Machine-learning estimates, not calculations

We ran ML-estimated r2SCAN meta-GGA on migration of the N interstitial in zinc-blende AlAs in No. 216 (charge state -2) and found that its migration barrier is 1.49 eV.

We ran ML-predicted HSE06 hybrid DFT on migration of the Be interstitial in rutile GeO2 in No. 136 (charge state +2) and found that its migration barrier is 0.64 eV.

We ran ML-HSE06 hybrid DFT on Nb migration by the interstitial mechanism in Y2O3 in Ia-3 (bixbyite, charge +3) and found that its migration barrier is 2.15 eV.

When migration of the I interstitial in orthorhombic YF3 in No. 62 (charge state +3) is calculated with ML-estimated r2SCAN meta-GGA, the migration barrier is 1.61 eV.

When diffusion of the Cl_F-V_F complex in fluorite-type CaF2 in No. 225 (charge state -1) is calculated with ML-r2SCAN meta-GGA, the migration barrier is 2.97 eV.

We ran estimated r2SCAN meta-GGA on migration of the Fe interstitial in diamond-cubic C in No. 227 (charge state 0) and found that its migration barrier is 1.27 eV.

We ran surrogate r2SCAN meta-GGA on migration of the Ru interstitial in rutile TiO2 in No. 136 (charge state +1) and found that its migration barrier is 1.78 eV.

When Re migration by the vacancy mechanism in Ge in Fd-3m (diamond-cubic, on Ge's site, paired with a vacancy of Ge, charge 0) is calculated with estimated HSE06 hybrid DFT, the migration barrier is 1.57 eV.

We ran ML-estimated r2SCAN meta-GGA on Cr migration by the vacancy mechanism in SiC in P63mc (4H, on Si's site, paired with a vacancy of Si, charge +2) and found that its migration barrier is 5.33 eV.

We ran ML-predicted HSE06 hybrid DFT on I migration by the interstitial mechanism in BeO in P63mc (wurtzite, charge -1) and found that its migration barrier is 1.94 eV.

When Cd migration by the vacancy mechanism in SnO2 in P42/mnm (rutile, on Sn's site, paired with a vacancy of Sn, charge -6) is calculated with ML-estimated r2SCAN meta-GGA, the migration barrier is 2.22 eV.

We ran surrogate r2SCAN meta-GGA on Re migration by the vacancy mechanism in TiC in Fm-3m (rock-salt, on Ti's site, paired with a vacancy of Ti) and found that its migration barrier is 5.1 eV.